1. LaBiSnH6 (lanthanum bismuth tin hydride) [P-31c, trigonal], at 300 K: ML-r2SCAN meta-GGA lattice contribution to the thermal conductivity 2.44 W/m-K
2. scandium tellurate [P321, trigonal], at 300 K: ML-r2SCAN meta-GGA lattice contribution to the thermal conductivity 7.3 W/m-K
3. BeSrSnSb2 (beryllium strontium tin antimonide) [Cmc21, orthorhombic], at 300 K: ML-r2SCAN+rVV10 lattice contribution to the thermal conductivity 2.23 W/m-K
4. Tb3Cu3P4 (terbium copper phosphide) [I-43d, cubic], at 300 K: ML-r2SCAN meta-GGA lattice contribution to the thermal conductivity 2.86 W/m-K